ScY2Ir3 (P4/mmm) / ML-r²SCAN / absorptive part of the interband relative permittivity at 3 eV: 7.3